Estimates, from a fitted model

Columns: ML-estimated Young modulus [GPa]; ML-estimated θ_D [K]; ML-estimated bulk modulus B [GPa]; ML-estimated hardness [GPa]; ML-estimated total thermal conductivity [W/mK]
Zr5Ga3N [P63/mcm] is 200 360 140 7.9 8
H10 N1 Zn6 is 40 310 30 2.2 2.1
O1 Sb1 is 59 250 38 3.0 3.5
B2 In1 Mo5 is 300 430 240 11 22
Sr2LuNbO6 is 200 440 150 8 2.6
Cs0.25H0.75N8 is 16 230 13 1.3 2.1
DyAs3 is 100 270 71 3.9 7.1
Ti0.97In0.03 is 120 400 100 2.1 16
C1 Ga1 V2 is 280 590 190 6.0 31
NbCrMo is 200 390 240 6.7 34
Ta0.54Fe0.3Al0.1472Si0.0128 is 260 340 220 13 7.0
ZnBiSeO is 70 210 68 1.7 1.2
TiGe0.091C0.819 [Fm-3m] is 390 830 210 12 28
Si1 Te4 Zr3 is 90 260 56 3.3 4.9
Ge41 P8 is 100 340 62 5.9 4.8
AlBNb is 330 640 190 12 39
ZrOs0.3393C0.5307 is 260 400 200 10 18
Ba1 Si1 Sr1 is 39 200 29 1.6 1.0
As1 Hf1 Ni1 is 190 310 160 6.0 7.2
B4 Mo1 Ni2 is 380 720 270 15 40
Cr1 Ge2 is 210 470 120 4.9 3.9
Hf0.89Ca0.11C is 390 540 220 26 22
Li2S0.95Se0.05 is 75 560 40 2.0 8
Tm0.9Sm0.1H2 is 140 380 90 4.3 38